Rough figures, taken from calculations and perturbed at random

[approximate HSE06] α-Al2O3 (R-3c), C on Al's site next to Y on Al's site: (+2/+1) level relative to the valence band maximum = 0.63 eV
[approximate HSE06] monoclinic HfO2 (P21/c), Y on Hf's site next to interstitial F (remark: Y_Hf–F_i(0) can rearrange into a lower defect; the host may rearrange around Y_Hf–F_i(0); the host may rearrange around Y_Hf–F_i(-1); Y_Hf–F_i can rearrange into a lower defect): (0/−1) level relative to the valence band maximum = 1.02 eV
[approximate HSE06] β-gallium oxide (C2/m, #12), magnesium substitutional on gallium complexed with an oxygen vacancy: binding energy of the complex (energy cost of separating the pair) for Mg_Ga′ + V_O^•• -> (Mg_Ga–V_O)^• = 0.72 eV
[approximate HSE06] ordered Hf0.5Zr0.5O2 (Pc, #7), lanthanum substitutional on hafnium complexed with a strontium substitutional on hafnium, ordered alloy structure (remark: the host may rearrange around La_Hf–Sr_Hf(-1)): (0/−1) level relative to the valence band maximum = 0.64 eV